Machine-learning estimates, not calculations

At the estimated r2SCAN+rVV10 level, Pm-3n W(100) on P63/mmc Zn(0001) shows an interfacial work of separation of 3.5 J m⁻².